{"compound": "Sc3Co4Sn2As6", "space_group": "I-42m", "method": "ML-r²SCAN", "plasma frequency [eV]": 2.75}
{"compound": "Ca3Sn2O7", "space_group": "Cmcm", "system": "interstitial Ca diffusion, ion charge: 2, path: the easiest", "method": "ML-r2SCAN on a learned potential's paths", "migration barrier [eV]": 1.05}
{"compound": "Mg4Ni3Cu", "space_group": "P4/mmm", "system": "(001) facet", "method": "an ML model of the study of adsorption in HSE06+D4 (starting from r2SCAN's structures)", "adsorption energy of O by HSE06+D4 [eV]": -1.32}
{"compound": "amorphous Al/La-doped GeO2 (13 cation % Al and 9 cation % La)", "method": "ML-r²SCAN", "remark": "a learned potential made the glass", "predicted gap with tail states [eV]": 3.64}
{"compound": "Li5BiO", "space_group": "Pna21", "method": "ML-r²SCAN", "electronic permittivity": 6.77}
{"compound": "CaLa2NbO6", "space_group": "R-3", "method": "ML-r²SCAN", "mean electron effective mass [m_e]": 5.0}
{"compound": "TaN-terminated ε-Fe2N-structured Ta2N(11−21)/Al3Sc(111) interface", "method": "ML-r2SCAN+rVV10", "remark": "this method failed a lab check", "work of separation [J/m²]": 3.08}
{"compound": "CuGa5Se4", "space_group": "I-4", "method": "ML-r²SCAN", "shear modulus [GPa]": 29.0}
{"compound": "gallium monosulfide", "space_group": "P63/mmc", "system": "vacancy on the Ga sublattice (V_Ga), under the most favorable growth conditions for the defect", "method": "ML-r2SCAN+rVV10 with HSE06 band edges", "remark": "further charges may be stable", "formation energy with Fermi level in mid gap [eV]": 1.93}
{"compound": "BaScCuTe3", "space_group": "Cmcm", "system": "Ba-on-Sc antisite (Ba_Sc), under the most favorable growth conditions for the defect", "method": "ML-r2SCAN+rVV10 with HSE06 band edges", "remark": "further charges may be stable", "formation energy with Fermi level in mid gap [eV]": 1.34}
{"compound": "kesterite AgCuZnSnSe4", "system": "Ir substitutional on Ag (Ir_Ag)", "method": "ML-DD-RSH-CAM", "remark": "further charges may be stable", "transition level above valence band (+1/0) [eV]": 0.99}
{"compound": "BaSb2B2O7", "space_group": "R32", "system": "(10-14) surface, from the bulk band edges", "method": "ML-r2SCAN+rVV10", "ionization energy [eV]": 5.87}
{"compound": "a-Sn-W-In-O (cation ratio Sn:W:In = 46:32:22)", "method": "ML-r²SCAN", "remark": "a learned potential made the glass", "static dielectric constant": 13.8}
{"compound": "AuBa/amorphous Al2O3, interfacial oxygen 4.5 nm⁻²", "method": "ML-r²SCAN", "remark": "a learned potential made the glass", "unrelaxed work of separation [J/m²]": 2.23}
{"compound": "Ba2TiAg3Te6", "space_group": "C2/m", "method": "ML-r2SCAN+rVV10", "plasma frequency [eV]": 1.79}
{"compound": "single-layer arsenene contacted by Bi(01-12)", "method": "ML-r2SCAN+rVV10 with HSE06 band edges", "remark": "this method failed a lab check", "electron barrier [eV]": 0.70}